Machine-learning estimates, not calculations

formula  functional  work of separation [J m-2]
perovskite lanthanum rhodate (100) on top of cubic lithium bromide (110)  surrogate r²SCAN+rVV10  1.38